Machine-learning estimates, not calculations

With surrogate HSE06, we obtain for Cl on Si's site next to interstitial O in 4H-SiC (space group P63mc) (remark: shallow levels aren't counted) a (1+/0) charge transition level above the VBM of 2.26 eV.
Calculations on a pair made of a nitrogen-on-oxygen substitution and a nitrogen-on-oxygen substitution in m-hafnium oxide with ML-HSE06 (remark: shallow levels aren't counted) yield a (4+/3+) charge transition level above the VBM of 1.28 eV.
Calculations on Sc on La's site next to Si on La's site in hexagonal La2O3 (space group P-3m1) with surrogate HSE06 (remark: shallow levels aren't counted) yield a (1+/1−) charge transition level above the VBM of 4.71 eV.
Calculations on a pair made of a zinc-on-silicon substitution and a scandium-on-silicon substitution in beta-silicon nitride with ML-predicted HSE06 (remark: shallow levels aren't counted) yield a (2−/3−) charge transition level above the VBM of 2.45 eV.
Calculations on a pair made of an iron interstitial and a tantalum-on-zinc substitution in wurtzite zinc oxide with estimated HSE06 (remark: shallow levels aren't counted) yield a (3+/2+) charge transition level above the VBM of 1.74 eV.
With ML-estimated HSE06, we obtain for a pair made of a chromium interstitial and an arsenic-on-hafnium substitution in HZO (space group Pc) (atomically ordered alloy) (remark: shallow levels aren't counted) a (4+/3+) charge transition level above the VBM of 1.83 eV.
With estimated HSE06, we obtain for interstitial Cu next to interstitial Li in diamond cubic Si (space group Fd-3m) (remark: shallow levels aren't counted) a (2+/1+) charge transition level above the VBM of 0.6 eV.
Calculations on interstitial Cr next to interstitial Na in zinc-blende InP (space group F-43m) with estimated HSE06 (remark: shallow levels aren't counted) yield a (3+/2+) charge transition level above the VBM of 0.13 eV.